A fitted model's guesses for possibly hypothetical materials (not simulated directly).

## tetragonal Pd$_2$Li$_3$H$_4$ (I4/mmm)
ML-DFT-r2SCAN results
solar absorptivity of the opaque material: 42 %

## tetragonal ZnPtPd (I4mm)
ML-DFT-r2SCAN results
solar absorptivity of the opaque material: 32 %